Every entry in this file is a machine-learned estimate of what the listed functional would return, not a calculated or measured result. Some random noise has been added.

We report the ML-predicted r2SCAN work of adhesion (energy per area to part the interface into relaxed surfaces, leaving the impurity where the energy is lower) for Co(0001) bonded to rutile-type TiO$_2$(101) with a sheet density of 9.3e14 carbon atoms per cm² in between (remark: not checked against measurements) as 0.6 J m⁻².
The ML-predicted HSE06 functional places the pair binding energy (> 0 is attractive) for neutral pair from neutral constituents for the silver–sodium complex (Ag_i–Na_i) in bromellite (beryllium oxide) at 1.8 eV.
For the Mg–Zn complex (Mg(Ge)–Zn(Ge)) in zincblende Si0.5Ge0.5 (ordered mixed crystal), the pairing energy (energy cost of separating the pair) for neutral defects at the ML-predicted HSE06 level of theory is 0.5 eV.
When an overlayer of Au(111) on O-terminated PtCoO$_2$(0001) with a sheet density of 8.3e14 chlorine atoms per cm² at the buried interface (remark: this method has passed no lab check, and failed one on pairs that react) is treated with ML-predicted r2SCAN+rVV10, the work of separation after relaxation is 0.5 J m⁻².
Note on C on N's site next to interstitial Fe in beta-Si3N4 (P63/m): pair binding energy for neutral pair from neutral constituents (energy released on pairing) with ML-predicted HSE06 is about 4.7 eV.
With exchange and correlation described by ML-predicted HSE06, the pair binding energy (isolated defects minus complex) for neutral defects for a copper–ruthenium defect pair (Cuᵢ–Ruᵢ) in zinc telluride (ZnTe) is 0.4 eV.
[ML-predicted HSE06] The association energy (positive means attraction) for neutral pair from neutral constituents for the Va_O–Cr_Zn pair in B4 zinc monoxide is -0.1 eV.
ML-predicted r2SCAN predicts the best-site segregation energy (interface minus semiconductor interior) for a single cobalt interstitial at the boundary between Si(111) and a film of Pt$_2$Si (remark: an idealized interface) to be -1.7 eV.
We consider the interface between Pd(001) and C-terminated WC(0001) containing phosphorus at a coverage of 0.83 ML (remark: not checked against measurements), for which the ML-predicted r2SCAN relaxed separation work (lower of the values for leaving the impurity on the film or on the substrate) is 3.0 J m⁻².
Modelling tellurium on a host lattice site in the interfacial region of WSi$_2$ (MoSi2 type)/Si(001) (remark: an idealized interface) with ML-predicted r2SCAN, one finds that the interface segregation energy (referenced to the dopant inside the semiconductor, negative if the best interface site attracts it) is about -2.11 eV.
For the (H_Ge + Y_Ge) complex in α-Ge, the association energy (neutral defects, isolated defects minus complex) at the ML-predicted HSE06 level of theory is 3.0 eV.
